Machine-learning estimates, not calculations

ML-predicted HSE06 run on 4H-SiC, N_{i} migration, +3 charge state finished: migration barrier = 1.89 eV
ML-predicted HSE06 run on β-Ga2O3, Ta_{i} migration, +2 charge state finished: migration barrier = 1.24 eV
ML-estimated r2SCAN run on diamond-cubic C, Ru_{i} migration, +1 charge state finished: migration barrier = 2.81 eV
ML-predicted HSE06 run on bulk 2H-MoS2, Pt_{i} migration, +2 charge state finished: migration barrier = 1.25 eV
ML-predicted r2SCAN run on wurtzite GaN, P_{i} migration, +5 charge state finished: migration barrier = 2.36 eV
ML-predicted r2SCAN run on zincblende BAs, Br_{i} migration, -1 charge state finished: migration barrier = 1.55 eV
ML-r2SCAN run on fluorite-type NiSi2, diffusion of the Ge_{Ni}-V_{Ni} complex finished: migration barrier = 3.07 eV
ML-predicted r2SCAN run on tetragonal ZrO2, diffusion of the N_{O}-V_{O} complex, +1 charge state finished: migration barrier = 1.14 eV